At the ML-HSE level, a sulfur vacancy in zinc sulphide (ZnS) (R3m) (remark: further charges may be stable) shows a trap level Et − Ev (0/-) of 3.05 eV. At the ML-DD-RSH-CAM level, arsenic-site selenium in skutterudite iridium triarsenide (remark: further charges may be stable) shows a trap level Et − Ev (0/-) of 0.16 eV. At the ML-HSE level, Mg on Ga's site in Ga7AlO12 (P-1) (remark: further charges may be stable) shows a trap level Et − Ev (0/-) of 0.77 eV. According to ML-r2SCAN+rVV10 with HSE06 band edges, tellurium-site nitrogen in gallium aluminum telluride Ga2AlTe3 (C2/m) (remark: further charges may be stable) has a trap level Et − Ev (0/-) of 0.18 eV. According to ML-r2SCAN with HSE06 band edges, an oxygen vacancy in Ga3O3N (R-3m) (remark: further charges may be stable) has a trap level Et − Ev (0/-) of 3.72 eV. According to ML-HSE, hydrogen at an interstitial site in Al4Ge3O12 (C2/m) (remark: further charges may be stable) has a trap level Et − Ev (0/-) of 4.63 eV. According to ML-r2SCAN with HSE06 band edges, boron-site silicon in CaAl2O7B2 (R-3c) (remark: further charges may be stable) has a trap level Et − Ev (0/-) of 4.74 eV. At the ML-r2SCAN with HSE06 band edges level, oxygen-site nitrogen in calcium gold oxide CaAu2O4 (I4_1/a) (remark: further charges may be stable) shows a trap level Et − Ev (0/-) of 2.64 eV.